Please note that all values here are machine-learned estimates of the indicated method's results, not actual calculations or measurements. Some random noise has been added.

The ML-estimated HSE06 prediction for the neutral-pair binding energy of the first-neighbour pair formed by a single P atom replacing Ga and a single Pd interstitial in GaN (P63mc) is 1.7 eV.
At the ML-estimated HSE06 level, the pair binding energy (energy of the isolated neutral defects minus that of the neutral pair) for the Be-on-Ge substitution next to one Mn atom in an interstitial position in rutile GeO2 is 5.94 eV.
Property: pair binding energy (neutral charge states, negative if unbound); system: the O monovacancy directly beside substitutional Sr on the Al site in θ-Al2O3; ML-estimated HSE06 value: 5.9 eV.
The neutral-state binding energy that ML-estimated HSE06 assigns to the Ge-on-Ti substitution paired with the Pd_Sr substitutional defect at nearest-neighbour distance in tetragonal SrTiO3 is 0.26 eV.
Estimated pair stabilization energy (energy saved by combining two neutral defects into a neutral complex) for the Ta interstitial and W substituting for B side by side in zinc-blende BAs (ML-estimated HSE06): 2.1 eV.
Estimated binding energy (separated minus paired, all defects neutral) for one Li atom in an interstitial position next to the Au_i defect in ZnO (ML-estimated HSE06): 1.28 eV.
For the pair binding energy (neutral charge states, negative if unbound) of one F atom in place of a host O atom in the first coordination shell of N at a site normally held by O in cuprite Cu2O, ML-estimated HSE06 yields 1.34 eV.
The ML-estimated HSE06 functional places the binding energy (neutral pair relative to its separate neutral parts, positive if bound) for the Zn_Si substitutional defect with a single O interstitial as its nearest neighbour in SiO2 (P3221) at 2.53 eV.
For the first-neighbour pair formed by In at a site normally held by Ti and the C_Ti substitutional defect in TiO2 (I41/amd) (remark: all defects neutral), the ML-estimated HSE06 pairwise binding energy is 0.7 eV.
As for the nearest-neighbour configuration of Co at a site normally held by Mo and one F atom adsorbed on the sheet in monolayer MoSe2 (remark: all defects neutral), the binding energy with ML-estimated HSE06 comes out at about 2.14 eV.
For one Cr atom in an interstitial position directly beside one Fe atom in an interstitial position in BN (P63/mmc) (remark: all defects neutral), the defect-defect binding energy at the ML-estimated HSE06 level of theory is 1.7 eV.
If you need the pair binding energy (energy of the isolated neutral defects minus that of the neutral pair) for substitutional Cl on the S site and one Na atom in an interstitial position on neighbouring sites in bulk 2H-WS2, ML-estimated HSE06 gives about 0.5 eV.
Turning to the nearest-neighbour pair of one Ru atom in place of a host Zr atom and Al occupying one Si site in zircon, ZrSiO4, the ML-estimated HSE06 neutral-pair binding energy (positive when the pair is more stable than its separate neutral parts) amounts to about 1.2 eV.
We report the ML-estimated HSE06 binding energy (separated minus paired, all defects neutral) for one Pt atom in an interstitial position next to a single Br atom replacing Se in WSe2 (P63/mmc) as 0.10 eV.
ML-estimated HSE06 | cubic BN with Zn at an interstitial site sitting right next to Be on the B sublattice | pairing energy (isolated neutral defects minus neutral pair, positive if bound) | 7.32 eV
Turning to an interstitial N atom in the first coordination shell of the vanadium-on-In substitution in InP (remark: all defects neutral), the ML-estimated HSE06 binding energy amounts to 2.76 eV.
At the ML-estimated HSE06 level, the pairwise binding energy for one Co atom in place of a host Ga atom in the first coordination shell of a single Cu interstitial in GaAs (remark: all defects neutral) is 1.1 eV.
Using ML-estimated HSE06, we find that the neutral-pair binding energy for an interstitial O atom directly beside Si occupying one O site in litharge-type SnO is 1.9 eV.
